Surrogate-model predictions

Formula & Method & Remark & W_sep [J m⁻²] \\
\hline
Pbcn Mo2C(010) on P2/c ScTaO4(010) & estimated r2SCAN+rVV10 & this method failed a lab check: work of separation & 2.5 \\
orthorhombic CuTe(001) on orthorhombic ScAlN2(010) [wurtzite (10-10)] & estimated r2SCAN+rVV10 & this method failed a lab check: work of separation & 0.7 \\
orthorhombic Na2PtO2(010) on cubic SnTe(100) & estimated r2SCAN+rVV10 & - & 0.7 \\
fcc Au(110) on orthorhombic CsPbBr3(010) & estimated r2SCAN+rVV10 & this method failed a lab check: work of separation & 0.7 \\
MAX-phase Ti2GaN(10-10) on rhombohedral LiNbO3(11-20) & estimated r2SCAN+rVV10 & this method failed a lab check: work of separation & 1.7 \\
cubic SrPd2(100) on tetragonal PrSF(001) & estimated r2SCAN+rVV10 & this method failed a lab check: work of separation & 1.5 \\
Cmcm Sr3Sn2O7(100) on Amm2 BaTiO3(010) & estimated r2SCAN+rVV10 & - & 0.7 \\
orthorhombic Ni3B(011) on C15 HfMo2(110) & estimated r2SCAN+rVV10 & - & 5.4 \\
cubic ScSe(100) on cubic CuI(110) & estimated r2SCAN+rVV10 & this method failed a lab check: work of separation & 0.3 \\
rutile IrO2(100) on orthorhombic BaH2(100) & estimated r2SCAN+rVV10 & this method failed a lab check: work of separation & 3 \\
bcc Li(110) on rhombohedral Ni3C(01-12) & estimated r2SCAN+rVV10 & - & 2.7 \\
hexagonal YCu5(11-21) on hexagonal NiSb(10-10) & estimated r2SCAN+rVV10 & - & 2 \\